Estimates, from a fitted model

# ML-estimated forbidden gap [eV]; ML-estimated highest zone-centre phonon frequency [cm-1]
NaTb<sub>0.7</sub>Bi<sub>0.3</sub>F<sub>4</sub> = 6.05, 454
phosphorus pentasulfide = 3.08, 631
ZnB2MoO7 = 3.71, 1392
Cs<sub>3</sub>InO<sub>3</sub> = 3.22, 531
Yb<sub>0.95</sub>Na<sub>0.05</sub>Te = 1.58, 125
Zn2InAgO4 = 2.32, 629
Fe<sub>0.1</sub>O<sub>11</sub>PbTa<sub>2</sub>V<sub>1.9</sub> = 2.04, 999
Fe<sub>2</sub>P<sub>3</sub>AuO<sub>12</sub> = 2.08, 1208
Ba<sub>2</sub>MgTe<sub>3</sub> = 2.63, 209
Cs<sub>0.08</sub>Rb<sub>0.92</sub>LuS<sub>2</sub> = 3.96, 283
Zn7GaS6I5 = 3.00, 397
PdS<sub>3</sub> = 1.39, 488
Sn<sub>2</sub>SbS<sub>1.9</sub>Se<sub>0.1</sub>I<sub>3</sub> = 1.60, 282
BaLa2Mn2Te6 = 0.94, 191
Nb0.9Ta0.1O2 = 0.46, 796
Sr<sub>0.15</sub>Ba<sub>0.85</sub>O = 4.11, 284